Predictions of a model fitted to DFT for possibly hypothetical materials.

ML-r2SCAN+rVV10 run on C3 Cs1 Te3 (P6₃/m) finished: αs (opaque sample) = 74 %
ML-r²SCAN run on Ge3 N1 Ti5 (P6₃/mcm) finished: αs (opaque sample) = 48 %
ML-r2SCAN+rVV10 run on As1 Rh1 Sb1 (Pmn2₁) finished: αs (opaque sample) = 53 %
ML-r²SCAN run on RuRh2GaAl4 (I4/mmm) finished: αs (opaque sample) = 47 %
ML-r²SCAN run on Hf1 Ni2 Sr1 (P4/mmm) finished: αs (opaque sample) = 44 %
ML-r²SCAN run on Ca1 Ga2 In6 W15 (P4/mmm) finished: αs (opaque sample) = 44 %
ML-r²SCAN run on Ge4 Pt1 Rh3 (Pm) finished: αs (opaque sample) = 50 %
ML-r²SCAN run on Cs2VAg3Pd9 (P4/mmm) finished: αs (opaque sample) = 42 %
ML-r²SCAN run on Al2 Re3 Rh3 V2 Zr2 (P6₃/mmc) finished: αs (opaque sample) = 39 %
ML-r²SCAN run on Ba3 La1 Pt1 (Pm3̄m) finished: αs (opaque sample) = 44 %
ML-r²SCAN run on As4 Ga2 Ni12 Pb3 (Pmm2) finished: αs (opaque sample) = 39 %
ML-r²SCAN run on Ni2 P1 Si3 (Pn3̄m) finished: αs (opaque sample) = 46 %
ML-r²SCAN run on CaPt5Ge2 (Immm) finished: αs (opaque sample) = 42 %
ML-r²SCAN run on Nb2VSe2S4 (R3m) finished: αs (opaque sample) = 67 %
ML-r²SCAN run on MgRh2Cr (I4/mmm) finished: αs (opaque sample) = 37 %
ML-r²SCAN run on Co1 Nb1 Pt3 (R3m) finished: αs (opaque sample) = 38 %
ML-r²SCAN run on SrCu4Al (Cmmm) finished: αs (opaque sample) = 26 %
ML-r²SCAN run on Al2 Mo6 Y1 (I4/mcm) finished: αs (opaque sample) = 39 %
ML-r²SCAN run on LaSrSi2 (P21/m) finished: αs (opaque sample) = 56 %
ML-r²SCAN run on CuBi (P63/mmc) finished: αs (opaque sample) = 21 %
ML-r²SCAN run on Ga3 Ir1 Zr2 (P6₃/mmc) finished: αs (opaque sample) = 47 %
ML-r²SCAN run on Ba2 In1 O2 (C2/c) finished: αs (opaque sample) = 70 %
ML-r²SCAN run on Ir1 Si1 V1 (Pnma) finished: αs (opaque sample) = 46 %
ML-r²SCAN run on Ga1 Si1 Tb1 (Pnma) finished: αs (opaque sample) = 42 %
ML-r²SCAN run on Ga3 Ge2 Pd4 Y3 Zn4 (P4̄) finished: αs (opaque sample) = 38 %
ML-r²SCAN run on B1 C1 Sn4 Ti4 Y4 (I4/mmm) finished: αs (opaque sample) = 52 %
ML-r²SCAN run on Al6 N1 Zr5 (Immm) finished: αs (opaque sample) = 45 %
ML-r²SCAN run on B2 Mn3 Na1 (P6/mmm) finished: αs (opaque sample) = 50 %
ML-r²SCAN run on TiCuSn4 (I4/mcm) finished: αs (opaque sample) = 36 %
ML-r²SCAN run on Al1 In4 Ni2 (R3̄m) finished: αs (opaque sample) = 32 %
ML-r²SCAN run on Au1 Pt9 Sc2 (P4/mmm) finished: αs (opaque sample) = 36 %
ML-r²SCAN run on Rh7 V1 (I4/mmm) finished: αs (opaque sample) = 20 %